Surrogate-model predictions

A complex of a Ca substitutional on Zr and a W substitutional on Zr in monoclinic ZrO2 was studied in ML-HSE06 hybrid DFT (remark: shallow levels aren't counted), where its (2+/0) transition level above the valence band equals 0.88 eV. Within ML-HSE06 hybrid DFT, a complex of a Lu substitutional on Hf and a N substitutional on O in baddeleyite-type HfO2 is found to have an association energy (neutral defects, positive means attraction) of 1.63 eV. A complex of a substitutional Ge impurity and a monovacancy in c-Si was studied in estimated HSE06 hybrid DFT (remark: shallow levels aren't counted), where its (-/2-) double acceptor level above the valence band equals 1.04 eV. Interstitial H next to interstitial Hf in HfZrO4 in Pc (an ordered alloy) was studied in estimated HSE06 hybrid DFT, where its association energy (E_F = E_v + E_g/2, positive means attraction) equals -0.34 eV. B on Ge's site next to Zn on Ge's site in diamond-cubic Ge in Fd-3m was studied in ML-HSE06 hybrid DFT, where its association energy (B_Ge (q = -1) + Zn_Ge (q = -2) -> (B_Ge-Zn_Ge) (q = -3), positive means attraction) equals -0.6 eV. Within surrogate HSE06 hybrid DFT, a complex of a S substitutional on O and a vanadium interstitial in beta-Ga2O3 is found to have an association energy (S_O (q = 0) + vanadium_i (q = +2) -> (S_O-vanadium_i) (q = +2), positive means attraction) of -0.06 eV. Within estimated HSE06 hybrid DFT, Ge on W's site next to Se on S's site in 2H-WS2 in P63/mmc is found to have an association energy (p-type limit, E_F = E_v, positive means attraction) of -0.08 eV. N on F's site next to interstitial N in CaF2 in Fm-3m was studied in ML-predicted HSE06 hybrid DFT, where its association energy (neutral defects, positive means attraction) equals 2.9 eV. A complex of a Be substitutional on Si and a Sn substitutional on Si in low quartz (SiO2) was studied in surrogate HSE06 hybrid DFT, where its association energy (Be_Si (q = 0) + Sn_Si (q = 0) -> (Be_Si-Sn_Si) (q = 0), positive means attraction) equals 0.82 eV. Within estimated r2SCAN meta-GGA, As diffusing interstitially in rhombohedral LaAlO3 in R-3c (q = +5) is found to have a migration barrier of 2.92 eV. A complex of an Al substitutional on In and a La substitutional on In in bixbyite In2O3 in Ia-3 was studied in ML-predicted HSE06 hybrid DFT, where its association energy (Al_In (q = +1) + La_In (q = 0) -> (Al_In-La_In) (q = +1), positive means attraction) equals 0.37 eV. Within ML-HSE06 hybrid DFT, a complex of a C substitutional on Si and a Nb substitutional on Si in β-Si3N4 in P6_3/m (remark: shallow levels aren't counted) is found to have a (3-/4-) transition level above the valence band of 5.69 eV. Interstitial Na next to interstitial Ni in Cu2O in Pn-3m was studied in surrogate HSE06 hybrid DFT, where its association energy (Na_i (q = +1) + Ni_i (q = 0) -> (Na_i-Ni_i) (q = +1), positive means attraction) equals 0.1 eV. A complex of a Fe substitutional on Ga and a Li interstitial in zinc-blende GaP in F-43m was studied in surrogate HSE06 hybrid DFT (remark: shallow levels aren't counted), where its (+/0) donor level above the valence band equals 0.37 eV. Within ML-HSE06 hybrid DFT, a complex of a Cl substitutional on O and a Ta substitutional on Zn in wurtzite ZnO is found to have an association energy (Cl_O (q = +1) + Ta_Zn (q = +3) -> (Cl_O-Ta_Zn) (q = +4), positive means attraction) of -1.61 eV. A complex of a Ga substitutional on Al and a C interstitial in θ-Al2O3 in C2/m was studied in estimated HSE06 hybrid DFT, where its association energy (Ga_Al (q = 0) + C_i (q = -2) -> (Ga_Al-C_i) (q = -2), positive means attraction) equals 0.28 eV. Within estimated HSE06 hybrid DFT, Fe on Al's site next to interstitial C in wurtzite AlN in P63mc is found to have an association energy (Fe_Al (q = 0) + C_i (q = +2) -> (Fe_Al-C_i) (q = +2), positive means attraction) of 0.49 eV. Within surrogate HSE06 hybrid DFT, O diffusing interstitially in diamond-cubic C in Fd-3m (q = 0) is found to have a migration barrier of 3.54 eV. A complex of a P substitutional on O and a W substitutional on Ti in anatase TiO2 in I4_1/amd was studied in ML-predicted HSE06 hybrid DFT, where its association energy (neutral defects, positive means attraction) equals 1.69 eV. Within ML-HSE06 hybrid DFT, a complex of an Al substitutional on Si and a Sc substitutional on C in 3C-SiC is found to have an association energy (neutral defects, positive means attraction) of 1.97 eV. Within ML-estimated HSE06 hybrid DFT, S on P's site next to interstitial K in zinc-blende InP in F-43m is found to have an association energy (S_P (q = +1) + K_i (q = +1) + 2 e⁻ -> (S_P-K_i) (q = 0), positive means attraction) of -0.35 eV. Within surrogate HSE06 hybrid DFT, a complex of a Na substitutional on Zn and an In vacancy in monoclinic InGaZnO4 in P2/m (alloy in an ordered configuration) is found to have an association energy (Na_Zn (q = 0) + V_In (q = 0) -> (Na_Zn-V_In) (q = 0), positive means attraction) of 1.16 eV. A complex of a Cl substitutional on As and an As vacancy in zinc-blende GaAs was studied in ML-predicted HSE06 hybrid DFT (remark: shallow levels aren't counted), where its (3+/+) transition level above the valence band equals 0.14 eV. A complex of a Li interstitial and a vanadium interstitial in cubic BN in F-43m was studied in ML-predicted HSE06 hybrid DFT, where its association energy (neutral defects, positive means attraction) equals 2.84 eV.